Machine-learning estimates, not calculations

Crystal & Space group & Case & Functional & Result \\
\hline
monoclinic Ga$_2$O$_3$ & - & N$_\text{i}$-Sn$_\text{Ga}$ complex & estimated HSE & E$_b$ ((Sn$_\text{Ga}$–N$_\text{i}$)$^{0}$ formed from Sn$_\text{Ga}^{+}$ + N$_\text{i}^{-}$, positive = bound) 0.62 eV \\
4H-SiC & P6$_3$mc & C$_\text{i}$-Zn$_\text{Si}$ complex & ML-predicted HSE & E$_b$ ((Zn$_\text{Si}$–C$_\text{i}$)$^{-}$ formed from Zn$_\text{Si}^{2-}$ + C$_\text{i}^{+}$, positive = bound) 1.93 eV \\
monoclinic HfO$_2$ & P2$_1$/c & Na$_\text{Hf}$-Al$_\text{Hf}$ complex & ML-predicted HSE & E$_b$ ((Al$_\text{Hf}$–Na$_\text{Hf}$)$^{4-}$ formed from Al$_\text{Hf}^{-}$ + Na$_\text{Hf}^{3-}$, positive = bound) -0.1 eV \\
bixbyite In$_2$O$_3$ & Ia$\bar{3}$ & O$_\text{i}$-F$_\text{O}$ complex & ML-predicted HSE & E$_b$ ((F$_\text{O}$–O$_\text{i}$)$^{2+}$ formed from F$_\text{O}^{+}$ + O$_\text{i}^{+}$, positive = bound) -0.33 eV \\
monoclinic ZrO$_2$ & P2$_1$/c & Ta$_\text{Zr}$-K$_\text{Zr}$ complex & ML-predicted HSE & E$_b$ ((K$_\text{Zr}$–Ta$_\text{Zr}$)$^{0}$ formed from K$_\text{Zr}^{-}$ + Ta$_\text{Zr}^{+}$, positive = bound) 0.43 eV \\
2H-WS$_2$ & P6$_3$/mmc & Vac$_\text{S}$-Al$_\text{W}$ complex & ML-estimated HSE & E$_b$ (Fermi level in the middle of the gap, positive = bound) 0.46 eV \\
α-SnO & - & K$_\text{i}$-Fe$_\text{i}$ complex & ML-predicted HSE & E$_b$ (neutral defects, positive = bound) 0.15 eV \\
HfZrO$_4$ & Pc & Y$_\text{Zr}$-Li$_\text{Zr}$ complex, ordered alloy phase & ML-HSE & E$_b$ ((Li$_\text{Zr}$–Y$_\text{Zr}$)$^{+}$ formed from Li$_\text{Zr}^{+}$ + Y$_\text{Zr}^{0}$, positive = bound) 1.1 eV \\